# Learned estimates of DFT results for real and hypothetical materials (not simulated directly)

[ML-r²SCAN] CaNiSeO5 (space group C2/c, monoclinic): m_h = 3.5 m_e
[ML-r²SCAN] YSc8Al3N12 (113) (space group Amm2, orthorhombic): VBM depth below vacuum = 3.85 eV
[ML-HSE] Cu2MoO4 (space group Fddd, orthorhombic), O(i) (remark: further charges may be stable): (0/1-) thermodynamic transition level above the valence band edge = 0.85 eV
[ML-r²SCAN] MgSr3O4 (space group Cmmm, orthorhombic) (remark: without LO-TO splitting): highest-frequency Γ mode without LO–TO splitting = 500 cm^-1
[an ML model of a learned potential] amorphous Si73Mg27 oxide: density = 2.36 g/cm3
[ML-r2SCAN with HSE06 band edges] CoIn3/4H-SiC(000-1) stack (remark: this method failed a lab check): Φ_Bn = 2.33 eV
[ML-r2SCAN, quasi-harmonic to first order] LiH2PO4 (space group C2/c, monoclinic): direction-averaged linear expansion coefficient α_L(300 K) computed with the r2SCAN functional = 18.8 ppm/K
[ML-HSE] K16Na16ZrO3(SO3)15 (space group P3, trigonal): predicted energy band gap = 4.69 eV
[ML-r²SCAN] AgBiTe2 (space group R3m): modulus of rigidity = 14.5 GPa
[ML-r2SCAN+rVV10] silicon boron oxynitride glass (Si0.9B0.1O0.249N1.134) (remark: a learned potential made the glass): tensile modulus = 226 GPa
[ML-HSE] Rb2In4Sb3O9F6 (space group Cm, monoclinic): predicted energy band gap = 1.66 eV
[ML-r2SCAN with HSE06 band edges] MgP2 (space group P43212), Zn on P's site (remark: further charges may be stable): (1+/0) thermodynamic transition level above the valence band edge = 1.07 eV
[ML-r²SCAN] Ho3CoPd2 (space group C2221, orthorhombic): modulus of rigidity = 33.2 GPa
[ML-r2SCAN+U] CBiO3 (space group Pnma, orthorhombic), neutral V(O), O-rich: E_f = 3.80 eV
[ML-r2SCAN with HSE06 band edges] SrCuScSe2S (space group Cmcm, orthorhombic), Cr(Sc), in the growth that favours it most (remark: further charges may be stable): formation energy (E_F = E_g/2) = 0.59 eV
[ML-r2SCAN+rVV10] film of Tl(10-11) [P63/mmc] on Bi2Te3(0001) [R-3m] (remark: this method failed a lab check): ideal work of separation (W_sep) = 0.46 J m-2